ML-r²SCAN+U gives MgTaZnFeO6 in C2/m (remark: without LO-TO splitting) a highest optical phonon frequency at Γ of 799 cm⁻¹.
ML-r²SCAN+U gives Sc₅O₉ in P-1 (remark: without LO-TO splitting) a highest optical phonon frequency at Γ of 917 cm⁻¹.
ML-r²SCAN+rVV10 gives Ca₂LuSbO₆ in P2₁/c (remark: without LO-TO splitting) a highest optical phonon frequency at Γ of 738 cm⁻¹.
ML-r²SCAN predicts that Sr₃Se₄ in Fd-3m (remark: without LO-TO splitting) has a highest optical phonon frequency at Γ of 188 cm⁻¹.
ML-r²SCANh gives CsBiO₂ in P6₃/mmc (remark: without LO-TO splitting) a highest optical phonon frequency at Γ of 512 cm⁻¹.
ML-r²SCAN+rVV10 predicts that Ba₄AlAgAs₄ in P6₃/mmc (remark: without LO-TO splitting) has a highest optical phonon frequency at Γ of 362 cm⁻¹.
ML-r²SCAN predicts that LiGaMo₂O₈ in P-1 (remark: without LO-TO splitting) has a highest optical phonon frequency at Γ of 982 cm⁻¹.
ML-r²SCAN gives V₁₁Ni₄₇Ge₁₆C₄ in C2/c (remark: without LO-TO splitting) a highest optical phonon frequency at Γ of 541 cm⁻¹.
ML-r²SCAN gives HfSiSe (hafnium silicon selenide) in P4/nmm (remark: without LO-TO splitting) a highest optical phonon frequency at Γ of 339 cm⁻¹.
ML-r²SCAN+rVV10 predicts that SrGe2F6 in C2/m (remark: without LO-TO splitting) has a highest optical phonon frequency at Γ of 547 cm⁻¹.
ML-r²SCAN gives KZr₂In₅Ag₂S₁₁ in P2₁/m (remark: without LO-TO splitting) a highest optical phonon frequency at Γ of 339 cm⁻¹.
ML-HSE06 predicts that Ac₂B₄O₉ in P-1 (remark: without LO-TO splitting) has a highest optical phonon frequency at Γ of 1371 cm⁻¹.
ML-r²SCAN predicts that Pb3V2O3S4 in P63 (remark: without LO-TO splitting) has a highest optical phonon frequency at Γ of 802 cm⁻¹.
ML-r²SCAN predicts that Cu₉Ge in P2₁/m (remark: without LO-TO splitting) has a highest optical phonon frequency at Γ of 252 cm⁻¹.
ML-r²SCAN+U gives BaFe₂O(ScO₃)₂ in P-3m1 (remark: without LO-TO splitting) a highest optical phonon frequency at Γ of 813 cm⁻¹.
ML-r²SCAN+rVV10 predicts that Cs₄In₂Se₅ in P-1 (remark: without LO-TO splitting) has a highest optical phonon frequency at Γ of 239 cm⁻¹.
ML-r²SCAN gives ZnYCuSeS₂ in Cmcm (remark: without LO-TO splitting) a highest optical phonon frequency at Γ of 318 cm⁻¹.
ML-r²SCAN predicts that RbErAs₂O₇ in P2₁2₁2₁ (remark: without LO-TO splitting) has a highest optical phonon frequency at Γ of 965 cm⁻¹.
ML-r²SCAN predicts that A15 Nb₃Bi (remark: without LO-TO splitting) has a highest optical phonon frequency at Γ of 221 cm⁻¹.
ML-r²SCAN gives CaVCr₄Se₈ in Cm (remark: without LO-TO splitting) a highest optical phonon frequency at Γ of 288 cm⁻¹.
ML-r²SCAN gives Ni2TiZn in Fm-3m (remark: without LO-TO splitting) a highest optical phonon frequency at Γ of 252 cm⁻¹.
ML-r²SCAN gives Er2(PoO3)3 in P-1 (remark: without LO-TO splitting) a highest optical phonon frequency at Γ of 690 cm⁻¹.
ML-r²SCAN+rVV10 predicts that CaCoF₄ in I4₁/a (remark: without LO-TO splitting) has a highest optical phonon frequency at Γ of 466 cm⁻¹.
ML-r²SCAN+rVV10 predicts that PtTeBr₂ in P-1 (remark: without LO-TO splitting) has a highest optical phonon frequency at Γ of 214 cm⁻¹.
ML-r²SCAN+U gives Mn₅VO₈ in C2/m (remark: without LO-TO splitting) a highest optical phonon frequency at Γ of 740 cm⁻¹.
ML-HSE06 gives GdTiO3Cl in C2/m (remark: without LO-TO splitting) a highest optical phonon frequency at Γ of 778 cm⁻¹.
ML-r²SCAN+rVV10 predicts that NiGe₂P₃ in P-6m2 (remark: without LO-TO splitting) has a highest optical phonon frequency at Γ of 420 cm⁻¹.
ML-r²SCANh predicts that Be₈BCl₃F₁₆ in Pmm2 (remark: without LO-TO splitting) has a highest optical phonon frequency at Γ of 1266 cm⁻¹.
ML-r²SCAN+U predicts that TiNbTlV₈FeO₂₄ in P3m1 (remark: without LO-TO splitting) has a highest optical phonon frequency at Γ of 1009 cm⁻¹.
ML-r²SCAN gives GaCuGeSe2S2 in Cmc21 (remark: without LO-TO splitting) a highest optical phonon frequency at Γ of 365 cm⁻¹.
ML-r²SCAN predicts that Zn₂ScTaO₆ in P2₁/c (remark: without LO-TO splitting) has a highest optical phonon frequency at Γ of 810 cm⁻¹.
ML-r²SCAN predicts that Zr₃MnGe₃Ru₂ in Fm-3m (remark: without LO-TO splitting) has a highest optical phonon frequency at Γ of 270 cm⁻¹.